1. In₄Co₃Fe in Pm, No. 6, (121̄) face: ML-RPBE RPBE adsorption energy of O -0.08 eV